Estimates, from a fitted model

Columns: ML-estimated rigidity modulus [GPa]; ML-estimated Young's modulus [GPa]; ML-estimated thermal conductivity [W/(m K)]
Ta3.88Zr0.12AlC3: 140, 332, 19.5
Dy₃FeS₆: 33, 86, 1.51
Ag₀.₇₄Ge₀.₂₆: 28, 82, 44.9
BaY₂O₄: 63, 158, 2.62
Ca0.97Sr0.03H2O2: 21, 51, 12.1
Mn₁₂Co₂Si₂Mo₂C₉: 110, 268, 6.2
Mg0.99Mn0.01O2H2: 37, 88, 15.7
CsBr₄: 3.9, 10.1, 0.388